Rough figures, taken from calculations and perturbed at random.

If you need the valence-band offset (GaSe minus ZrSe2) for a ZrSe2/GaSe van der Waals heterostructure (remark: this method failed a lab check: barrier for holes), approximate r2SCAN+rVV10 with HSE06 band edges gives about -0.18 eV.
The approximate HSE06 + spin-orbit coupling data give the conduction-band offset (Zn0.1875Cd0.8125S0.625Te0.375 minus Cd0.6875Mg0.3125S) for the CdxMg1−xS (x = 0.6875)/Zn0.1875Cd0.8125S0.625Te0.375 heterojunction, (001) orientation, at the in-plane lattice constant of InP as about -0.01 eV.
The approximate DFT (r2SCAN) result for the upper limit on E_mig for 3D diffusion of germanium interstitial migration in garnet Y3Al5O12 (doubly positive) is 0.90 eV.
This section concerns chromium interstitial migration in rhombohedral yttrium oxide fluoride (triply positive, unpaired electrons: 3) (remark: r2SCAN's barrier changed by +0.56 eV from the smaller supercell to the larger, so it may not be converged in the cell's size; In r2SCAN the search met a form with two or more host atoms on other elements' sites, 2.6 eV under the path's top), whose upper limit on E_mig for 3D diffusion in approximate DFT (r2SCAN) is about 4.4 eV.
If you need the dopant energy in bulk In0.25Ga0.75As relative to bulk GaAs for Bi replacing As at the interface between In0.25Ga0.75As and the GaAs(001) substrate (areal density 1.56 × 10¹⁴ cm⁻²), approximate DFT (r2SCAN) gives -0.04 eV.
Next is hydrogen at an interstitial site next to hydrogen at an interstitial site in h-boron nitride, where approximate hybrid DFT (HSE06) puts the (0/2−) CTL above the VBM at 4.4 eV.
In the case of ZrSe2 on HfSeS, the conduction-band offset (ZrSe2 minus HfSeS) from approximate r2SCAN+rVV10 with HSE06 band edges is about -0.35 eV.
Applied to Dy2O3 (110) [Ia-3] on top of Ba2OTe (001) [P4/nmm] (remark: 4f levels left out), approximate r2SCAN+rVV10 with HSE06 band edges gives the valence-band offset (Dy2O3 minus Ba2OTe) as -1.5 eV.
